Learned estimates of DFT results for materials that may not exist (not simulated directly)

## tetragonal MgCu7Sn3Sb2Pt7 (space group I4/mmm, #139)
ML-DFT (r2SCAN) results
enthalpy of formation: -0.32 eV/atom

## hexagonal Ba3AlP3 (space group P6_3/m, #176), at 300 K
ML-DFT (r2SCAN) results
κL (isotopically pure): 1.92 W/(m·K)

## orthorhombic TaNiRuPt (space group Pmmm, #47)
ML-DFT (r2SCAN) results
plasma frequency: 4.04 eV

## C2H3KN8O2 (space group P-1), (001) surface
ML-r2SCAN+rVV10 results
VBM depth below vacuum: 6.06 eV

## monoclinic TlIr3Sb2Sc6 (space group P2_1, #4)
ML-DFT (r2SCAN) results
B0: 110 GPa

## orthorhombic SeSBr4 (space group Cmm2, #35), (130) facet
ML-DFT (r2SCAN) results
surface energy γ: 0.07 J/m2

## amorphous (ZrO2)0.35(GeO2)0.32(SiO2)0.2(HfO2)0.13
ML-r2SCAN+rVV10 results
remark: a learned potential made the glass
Young modulus: 90 GPa

## triclinic Cs5EuCr2P4O20 (space group P-1, #2), at 300 K
ML-DFT (r2SCAN) results
κL (isotopically pure): 0.69 W/(m·K)

## cubic PdCu3(110) grown on defect chalcopyrite ZnAl2Te4(100)
ML-r2SCAN+rVV10 results
remark: this method failed a lab check
interfacial work of separation: 1.56 J/m2

## monazite-type strontium chromate
ML-hybrid DFT (HSE06) results
predicted band gap: 4.37 eV

## Fm-3m Ar(110) on P63/mmc LaSF(0001)
ML-r2SCAN+rVV10 with HSE06 band edges results
ΔEv (film relative to the substrate): -5.36 eV

## Al(111)/SrHfO3(001) stack
ML-r2SCAN+rVV10 with HSE06 band edges results
n-type Schottky barrier height: 1.36 eV

## Fm-3m Pt(111) on Pnma YScO3(110)
ML-r2SCAN+rVV10 with HSE06 band edges results
remark: this method failed a lab check
n-type Schottky barrier height: 3.79 eV

## film of YIr2 on SiGe(110)
ML-r2SCAN with HSE06 band edges results
remark: this method failed a lab check
n-type Schottky barrier height: 0.65 eV

## In3Al2F9 (space group R-3c)
ML-DFT (r2SCAN) results
hole mass: 4.8 m_0

## orthorhombic As2O3F4 (space group Cmcm, #63), (101) facet
ML-r2SCAN+rVV10 results
surface energy γ: 0.19 J/m2